Crystal & Space group & System & Theory & Remark & Transition level ε(0/1-) measured from the VBM [eV] \\
\hline
Ir2CdSiSeS3 & Cm & Li on Cd's site & ML-HSE06 hybrid DFT & further charges may be stable & 0.06 \\
monoclinic silicon disulfide (SiS$_{2}$) & No. 14 & P replacing S (PS) & ML-r²SCAN+rVV10 with HSE06 band edges & further charges may be stable & 2.22 \\
monoclinic HgCuGaMgSe$_{4}$ & No. 9 & Cu vacancy (VCu) & ML-r²SCAN with HSE06 band edges & further charges may be stable & 0.05 \\
hexagonal molybdenum dioxide (MoO$_{2}$) & No. 194 & O vacancy (VO) & ML-DD-RSH-CAM & further charges may be stable & 1.44 \\
orthorhombic InLi$_{3}$S$_{3}$ & No. 62 & N replacing S (NS) & ML-HSE06 hybrid DFT & further charges may be stable & 1.42 \\
orthorhombic PtSiSb & No. 61 & C replacing Sb (CSb) & ML-r²SCAN with HSE06 band edges & further charges may be stable & 0.01 \\
monoclinic SrSi$_{7}$N$_{10}$ & No. 7 & As replacing Sr (AsSr) & ML-DD-RSH-CAM & further charges may be stable & 3.47 \\
orthorhombic calcium selenate (CaSeO$_{4}$) & No. 63 & Co replacing O (CoO) & ML-HSE06 hybrid DFT & further charges may be stable & 4.60 \\